Estimated by a model fitted to DFT

Task: estimate the surrogate HSE06 result for the Ba-on-Hf substitution adjacent to K occupying one Hf site in monoclinic HfO2 in P21/c.
Answer: reaction energy gain for Ba_Hf(-2) + K_Hf(-3) → Ba_Hf–K_Hf(-5) -0.42 eV